Neither calculated nor measured, every value below is a machine-learned model's estimate of what the named method would find. Some random noise has been added.

Entry for CdTe (F-43m) with Sr substituting for Cd sitting right next to a single Au interstitial: surrogate HSE06 association energy (energy released on pairing, with all species neutral) = 0.3 eV.
For a vacancy with one N and three Sn on neighbouring lattice sites in Si, surrogate HSE06 gives the total complex binding energy (summed formation energies of the neutral constituents minus that of the neutral cluster) as 4.5 eV.
At the surrogate r2SCAN level, the relaxed interfacial work of separation for a film of Al3Sc(111) on Ta2C(0001) (anti-CdI2 structure) with S at 3/4 monolayer coverage at the interface (remark: not checked against measurements) is about 1.0 J/m2.
Next is a substitutional B atom at the interface of Si(001) with an overlayer of amorphous TaYO4 (remark: an idealized interface; a learned potential made the glass), where surrogate r2SCAN puts the bulk-to-interface segregation energy at -0.2 eV.
Note on the nearest-neighbour configuration of the Cr_Si substitutional defect and Au at an interstitial site in SiGe, ordered as zinc blende (the real alloy is random): defect binding energy (pair and separate parts all uncharged, positive means bound) with surrogate HSE06 is 2.7 eV.
Result for an extra Co atom between lattice sites placed at the Cu-on-Ge(110) interface (remark: an idealized interface), surrogate r2SCAN level, segregation energy (final minus initial energy as the dopant leaves the semiconductor interior for the best interface site): about -1.18 eV.
Within surrogate r2SCAN+rVV10, the relaxed separation energy per unit area for the interface between Pt3Sn(111) and InTaO4(010) (wolframite structure) containing C at a dose of 1.1e15 cm^-2 (remark: this method failed a lab check: a work of adhesion's change between two substrates) comes to 1.0 J/m2.
Next is an interstitial Ta atom added to a complex of one vacancy and four Zn on adjoining lattice sites in germanium, where surrogate HSE06 puts the neutral-interstitial binding energy at 2.4 eV.
Note on a complex of vanadium at a site normally held by Ge and the Zr-on-Ge substitution at nearest-neighbour separation in Ge (Fd-3m) (remark: all defects neutral): binding energy with surrogate HSE06 is 1.5 eV.
